Learned estimates of DFT results for known or invented materials.

| Crystal | Symmetry | Theory | Result |
|---|---|---|---|
| monoclinic LaSc₂AlSe₆ | C2/c | ML-hybrid DFT (HSE06) | electronic permittivity 6.6 |
| orthorhombic SbOF₃ | P2₁2₁2₁ | ML-DFT (r2SCAN) | electronic permittivity 2.6 |
| Ca4Te3S | Pmm2 | ML-DFT (r2SCAN) | electronic permittivity by r2SCAN 5.4 |
| rhombohedral GdBiO₃ | R3̄ | ML-DFT (r2SCAN) | electronic permittivity by r2SCAN 4.9 |
| orthorhombic SrMgDy₄O₈ | Pmc2₁ | ML-DFT (r2SCAN) | electronic permittivity by r2SCAN 3.9 |
| In6AsP5 | Cm | ML-DFT (r2SCAN) | electronic permittivity by r2SCAN 10 |
| Na2Er2Pa2WO12 | P1 | ML-hybrid DFT (HSE06) | electronic permittivity 4.1 |
| orthorhombic MgGa₃GeN₅ | C222₁ | ML-DFT (r2SCAN) | electronic permittivity 5.2 |
| monoclinic SnBO₄ | P2/c | ML-hybrid DFT (HSE06) | electronic permittivity 3.7 |
| orthorhombic Ba₃FeGe₂O₈ | Pmc2₁ | ML-HSE06, on the structure from r2SCAN+U | electronic permittivity 3.3 |
| rhombohedral CdAlAsS | R3m | ML-DFT (r2SCAN) | electronic permittivity 6.9 |
| tetragonal Cu₂BaSiTe₄ | I4̄2m | ML-HSEsol | electronic permittivity 8 |
| Y2Pt2O7 | Fd-3m | ML-DFT (r2SCAN) | electronic permittivity 6.4 |
| monoclinic YSbSe₃ | P2₁/m | ML-DFT (r2SCAN) | electronic permittivity 9 |
| rhombohedral Mg₃CoCl₈ | R3̄m | ML-hybrid DFT (HSE06) | electronic permittivity 2.9 |
| triclinic Ba₈Ac₁₄Np₇WN₃₈ | P1 | ML-hybrid DFT (HSE06) | electronic permittivity 7.3 |